Machine-learning estimates, not calculations

{"compound": "MgAu(100) deposited on Ni2B(211)", "method": "surrogate r²SCAN+rVV10", "work of separation [J/m²]": 3.15}